Machine-learning estimates, not calculations

Interstitial arsenic diffusion in LaAlO₃ (space group #167) (rhombohedral, q = +3) was studied in surrogate HSE06, where its migration barrier equals 1.93 eV. A defect pair of a substitutional molybdenum impurity at the hafnium site and a substitutional zirconium impurity at the hafnium site (Mo(Hf)–Zr(Hf)) in m-HfO₂ was studied in ML-predicted HSE06, where its binding energy of the complex (energy released on pairing) for Mo(Hf)• + Zr(Hf)× → (Mo(Hf)–Zr(Hf))• equals -0.02 eV.